Machine-learning estimates, not calculations

Within ML-estimated r2SCAN+rVV10, orthorhombic Nb5B6(010) deposited on orthorhombic SnS(100) (remark: this method failed a lab check: work of separation) is found to have a work per unit area to separate the interface into two free surfaces of 2.6 J m⁻².
Within ML-estimated r2SCAN+rVV10, monoclinic Nb2Se3(10-1) deposited on cubic CsCl(110) (remark: this method failed a lab check: work of separation) is found to have a work per unit area to separate the interface into two free surfaces of 0.4 J m⁻².
Within ML-estimated r2SCAN+rVV10, cubic LaPt2(110) deposited on palmierite-type Ba3V2O8(01-12) (remark: this method failed a lab check: work of separation) is found to have a work per unit area to separate the interface into two free surfaces of 1.3 J m⁻².
Within ML-estimated r2SCAN+rVV10, hexagonal TaB2(0001) deposited on cubic YIr2(111) is found to have a work per unit area to separate the interface into two free surfaces of 4.8 J m⁻².